| formula | space group | system | method | remark | result |
|---|---|---|---|---|---|
| amorphous Si94Y6 oxynitride with 12% N | - | - | ML-r2SCAN meta-GGA | a learned potential made the glass | formation energy -2.68 eV/atom |
| CsH3PO3F | P21/c | - | ML-r²SCAN and r²SCAN+rVV10 | - | electronic permittivity 2.24 |
| SbLa3 | Pm-3m | - | ML-r2SCAN meta-GGA | - | plasma energy in r2SCAN 4.66 eV |
| NbAu3 (001) | P4/mmm | - | ML-RPBE | - | adsorption energy of OH by RPBE 0.82 eV |
| La3BiO6 | P1 | (04-1) surface | ML-r2SCAN meta-GGA | - | surface energy 0.67 J/m² |
| Sr(111) on BaSO4(001) (baryte structure) | - | - | ML-r²SCAN+rVV10 | this method failed a lab check | work of separation 0.50 J/m² |
| ZnCdSe (Zn fraction 0.1875)–InGaAs (In fraction 0.3125) heterointerface on In0.5625Al0.4375As(001) | - | - | ML-HSE06+SOC | this method failed a lab check | hole barrier from the first layer into the second -0.84 eV |
| Y2MoO5 | Immm | - | ML-PBEsol+U | without LO-TO splitting | highest zone-center phonon frequency 708 cm⁻¹ |
| Te2SO7 | Pmn21 | vacancy on the O sublattice, defect formation energy minimized over growth conditions | ML-r²SCAN with HSE06 band edges | further charges may be stable | formation energy with Fermi level in mid gap 1.24 eV |
| silicon-antimony-tellurium-selenium glass (9 at.% Si, 9 at.% Sb, 54 at.% Te and 28 at.% Se) | - | - | ML-r²SCAN+D3 | a learned potential made the glass | formation energy -0.04 eV/atom |
| Ba2CuPaS5 | P-1 | - | ML-r²SCAN+rVV10 | - | mean electron effective mass 8.8 electron masses |
| Ba5Ge2N6 | C2/m | - | ML-r2SCAN meta-GGA | - | shear modulus 23.5 GPa |
| BaRhGe | C2/m | (100) surface | ML-r²SCAN+rVV10 | - | work function 2.31 eV |
| Pnma SnS(100) on P-3m1 AgScSe2(0001), fit 2 | - | - | ML-r²SCAN+rVV10 with HSE06 band edges | - | valence offset (film less substrate) -0.60 eV |
| Rb2HgGeTe4 (011) | Fddd | - | ML-r²SCAN+rVV10 | - | ionization potential 4.40 eV |
| InGaAs (In fraction 0.6875)–In0.75Al0.25As0.9375Sb0.0625 heterointerface on In0.25Ga0.75As(001) | - | - | ML-HSE06+SOC | this method failed a lab check | electron barrier from the first layer into the second 0.27 eV |